# Values estimated by a neural network for real and hypothetical materials

At the ML model of the study of adsorption in HSE06 (starting from r2SCAN's structures) level, the (321) surface of Nb3Ca (Pm-3n) shows an adsorption energy of H by HSE06 of -1.07 eV.
According to an ML model of the study of adsorption in HSE06 (starting from r2SCAN's structures), a (0001) slab of VRh2 (No. 194) has an adsorption energy of Cl by HSE06 of -1.22 eV.
According to ML-RPBE, a (0001) slab of ScTc2 (No. 194) has an adsorption energy of N by RPBE of -1.07 eV.
At the ML-BEEF-vdW, on RPBE's structures level, a (001) slab of TlAgMgCdSe4 (No. 112) shows an adsorption energy of S by BEEF-vdW of 1.01 eV.
At the ML-RPBE level, the (132) surface of W4ON (C2/m) shows an adsorption energy of O by RPBE of -1.30 eV.
At the ML-RPBE level, a (001) slab of MoFe14Ge (No. 65) shows an adsorption energy of H by RPBE of -0.60 eV.
At the ML-DFT-r2SCAN level, a (10-10) slab of NiPt2InMg2 (No. 194) shows an adsorption energy of H by r2SCAN of -0.59 eV.
According to an ML model of the study of adsorption in HSE06 (starting from r2SCAN's structures), a (011) slab of NiP (No. 62) has an adsorption energy of H by HSE06 of -0.33 eV.
At the ML model of the study of adsorption in HSE06 (starting from r2SCAN's structures) level, the (110) surface of CdPo (F-43m) shows an adsorption energy of O by HSE06 of 2.36 eV.
According to an ML model of the study of adsorption in HSE06 (starting from r2SCAN's structures), the (10-11) surface of Mg14InBi (P-6m2) has an adsorption energy of F by HSE06 of -2.14 eV.
According to ML-RPBE, the (001) surface of Sr7Ge4 (C2/m) has an adsorption energy of C by RPBE of 3.20 eV.
According to ML-DFT-r2SCAN, the (0001) surface of Mg12Zn7In2 (P-3) has an adsorption energy of H by r2SCAN of -0.05 eV.
At the ML-RPBE level, the (131) surface of Cr5Ir (Cmmm) shows an adsorption energy of CO by RPBE of -1.86 eV.
According to an ML model of the study of adsorption in HSE06+D4 (starting from r2SCAN's structures), a (031) slab of PuPdAl (No. 74) has an adsorption energy of F by HSE06+D4 of -2.43 eV.
According to an ML model of the study of adsorption in HSE06 (starting from r2SCAN's structures), a (110) slab of Sc12Ni6P (No. 204) has an adsorption energy of O by HSE06 of -3.53 eV.
According to an ML model of the study of adsorption in HSE06 (starting from r2SCAN+rVV10's structures), a (10-17) slab of Al2Hf5Sr3 (No. 166) has an adsorption energy of S by HSE06 of -3.54 eV.
At the ML model of the study of adsorption in HSE06 (starting from r2SCAN's structures) level, the (010) surface of Lu2Y2C3 (Cmmm) shows an adsorption energy of O by HSE06 of -2.51 eV.
At the ML-DFT-r2SCAN level, a (0001) slab of CoRuSi2 (No. 146) shows an adsorption energy of COOH by r2SCAN of -1.45 eV.
According to an ML model of the study of adsorption in HSE06+D4 (starting from r2SCAN's structures), the (112) surface of PtGe (I41/amd) has an adsorption energy of H by HSE06+D4 of -0.33 eV.
At the ML model of the study of adsorption in HSE06 (starting from r2SCAN's structures) level, a (111) slab of Ir23B6 (No. 225) shows an adsorption energy of CO by HSE06 of -2.28 eV.
At the ML-RPBE level, a (111) slab of ScZrFe2 (No. 123) shows an adsorption energy of H by RPBE of -0.78 eV.
According to ML-RPBE, the (001) surface of BiTa2O2 (I4/mmm) has an adsorption energy of N by RPBE of 0.13 eV.
At the ML-DFT-r2SCAN level, the (0001) surface of CaCuZn4 (P-6m2) shows an adsorption energy of H by r2SCAN of -0.40 eV.
According to an ML model of the study of adsorption in HSE06+D4 (starting from r2SCAN's structures), a (112) slab of Na4Zn3S5 (No. 62) has an adsorption energy of F by HSE06+D4 of 0.32 eV.